compound	method	remark	n-type SBH [eV]
Fe3Si in contact with GaN(10-10)	ML-r²SCAN with HSE06 band edges	this method failed a lab check	0.9
TiCu2Al in contact with H-terminated diamond(110)	ML-r²SCAN with HSE06 band edges	this method failed a lab check	4.9
Yb in contact with α-Ga2O3(0001)	ML-r²SCAN with HSE06 band edges	this method failed a lab check	-0.1
ScGa in contact with Si(110)	ML-r²SCAN with HSE06 band edges	this method failed a lab check	0.3
Ni2B on Si(111), with segregated Te	ML-r²SCAN with HSE06 band edges	this method failed a lab check	0.3
VRh3 on ZnO(000-1)	ML-r²SCAN with HSE06 band edges	this method failed a lab check	0.1
Au2Bi in contact with AlN(10-10)	ML-r²SCAN with HSE06 band edges	this method failed a lab check	2.9
La3In in contact with GaN(000-1)	ML-r²SCAN with HSE06 band edges	this method failed a lab check	0.7
NbGa3 in contact with Ga2AsP(110)	ML-r²SCAN with HSE06 band edges	this method failed a lab check	1.0
Zr2Ga in contact with CdSe(0001)	ML-r²SCAN with HSE06 band edges	this method failed a lab check	-0.6
Ti3SiC2 in contact with SiGe(001)	ML-r²SCAN with HSE06 band edges	this method failed a lab check	0.6
Ni4B3 in contact with Si(110)	ML-r²SCAN with HSE06 band edges	this method failed a lab check	0.5